Values estimated by a neural network for possibly hypothetical materials (not first-principles results)

When monoclinic Bi₂ScInO₆ in P2₁/c, No. 14 is calculated with ML-DFT (r2SCAN), the electron effective mass m* is 0.87 m0.